Estimated by a model fitted to DFT

{"compound": "CaPtF6(11-20) [R-3] on AgGaTe2(101) [I-42d]", "method": "ML-r2SCAN+rVV10", "work per unit area to separate the interface into two free surfaces [J/m2]": 0.64}
{"compound": "Y3Ge5(010) [Fdd2] on SrGa4(101) [I4/mmm]", "method": "ML-r2SCAN+rVV10", "work per unit area to separate the interface into two free surfaces [J/m2]": 1.48}
{"compound": "Li(110) [Im-3m] on Li2O(111) [Fm-3m]", "method": "ML-r2SCAN+rVV10", "remark": "this method failed a lab check: work of separation", "work per unit area to separate the interface into two free surfaces [J/m2]": 0.38}
{"compound": "HoTe(100) [Fm-3m] on TiO2(100) [P4_2/mnm]", "method": "ML-r2SCAN+rVV10", "remark": "this method failed a lab check: work of separation", "work per unit area to separate the interface into two free surfaces [J/m2]": 1.07}
{"compound": "PdGa(100) [P2_13] on NaCl(100) [Fm-3m]", "method": "ML-r2SCAN+rVV10", "remark": "this method failed a lab check: work of separation", "work per unit area to separate the interface into two free surfaces [J/m2]": 0.37}
{"compound": "RuO2(110) [P4_2/mnm] on CdZnTe2(001) [P-4m2] [zincblende (100)]", "method": "ML-r2SCAN+rVV10", "remark": "this method failed a lab check: work of separation", "work per unit area to separate the interface into two free surfaces [J/m2]": 0.84}
{"compound": "NbN(100) [Fm-3m] on ZrGeO4(001) [I4_1/a]", "method": "ML-r2SCAN+rVV10", "remark": "this method failed a lab check: work of separation", "work per unit area to separate the interface into two free surfaces [J/m2]": 1.36}
{"compound": "ZnSe2(100) [Pa-3] on CoF2(110) [P4_2/mnm]", "method": "ML-r2SCAN+rVV10", "work per unit area to separate the interface into two free surfaces [J/m2]": 0.61}
{"compound": "LaCuO3(01-12) [R-3c] on NbIr3(100) [Pm-3m]", "method": "ML-r2SCAN+rVV10", "work per unit area to separate the interface into two free surfaces [J/m2]": 5.72}
{"compound": "Nb3S4(10-10) [P6_3/m] on AlF3(10-14) [R-3c]", "method": "ML-r2SCAN+rVV10", "remark": "this method failed a lab check: work of separation", "work per unit area to separate the interface into two free surfaces [J/m2]": 1.01}
{"compound": "Sc2C(0001) [P-3m1] on GaN(110) [F-43m]", "method": "ML-r2SCAN+rVV10", "remark": "this method failed a lab check: work of separation", "work per unit area to separate the interface into two free surfaces [J/m2]": 3.07}
{"compound": "Nb6C5(110) [C2/m] on Sr(0001) [P6_3/mmc]", "method": "ML-r2SCAN+rVV10", "work per unit area to separate the interface into two free surfaces [J/m2]": 2.18}
{"compound": "NiSb(0001) [P6_3/mmc] on ErMg(111) [Pm-3m]", "method": "ML-r2SCAN+rVV10", "work per unit area to separate the interface into two free surfaces [J/m2]": 3.23}
{"compound": "La(111)/Ta-terminated Ta2AlC(0001) (211 MAX type) stack", "method": "ML-r2SCAN+rVV10", "remark": "this method has passed no lab check, and failed one on pairs that react", "reversible work per unit area to separate the interface into two free surfaces [J/m2]": 3.13}
{"compound": "NiAl(110)/Ta2O5(100) (B-type pentoxide type) stack", "method": "ML-r2SCAN+rVV10", "remark": "this method failed a lab check: a work of adhesion's change between two substrates", "reversible work per unit area to separate the interface into two free surfaces [J/m2]": 0.84}
{"compound": "Sr(001)/NaTaO3(001) (orthorhombic perovskite type) stack", "method": "ML-r2SCAN+rVV10", "remark": "this method failed a lab check: a work of adhesion's change between two substrates", "reversible work per unit area to separate the interface into two free surfaces [J/m2]": 1.12}
{"compound": "TiAlN2(110) [P4/mmm] [rock salt (100)] on MoC(11-20) [P-6m2]", "method": "ML-r2SCAN+rVV10", "work per unit area to separate the interface into two free surfaces [J/m2]": 2.31}
{"compound": "Pd3P2S8(0001) [P-3m1] on CrGeTe3(0001) [R-3]", "method": "ML-r2SCAN+rVV10", "work per unit area to separate the interface into two free surfaces [J/m2]": 0.16}
{"compound": "CaSc2O4(001) [Pnma] on YOF(0001) [R-3m]", "method": "ML-r2SCAN+rVV10", "work per unit area to separate the interface into two free surfaces [J/m2]": 1.04}
{"compound": "P4/mmm CuAu(001) on I4/mmm TiGa3(112)", "method": "ML-r2SCAN+rVV10", "work per unit area to separate the interface into two free surfaces [J/m2]": 2.95}
{"compound": "Fm-3m Pd(100) on P63/mmc Mo2GaC(0001)", "method": "ML-r2SCAN+rVV10", "work per unit area to separate the interface into two free surfaces [J/m2]": 5.26}
{"compound": "NbAs(001) [I4_1md] on CaMg2As2(10-11) [P-3m1]", "method": "ML-r2SCAN+rVV10", "remark": "this method failed a lab check: work of separation", "work per unit area to separate the interface into two free surfaces [J/m2]": 1.91}
{"compound": "TiSi2(010) [Cmcm] on V3Sn(111) [Pm-3n]", "method": "ML-r2SCAN+rVV10", "work per unit area to separate the interface into two free surfaces [J/m2]": 3.94}
{"compound": "Ti3InN(100) [Pm-3m] on TaC(100) [Fm-3m]", "method": "ML-r2SCAN+rVV10", "work per unit area to separate the interface into two free surfaces [J/m2]": 3.04}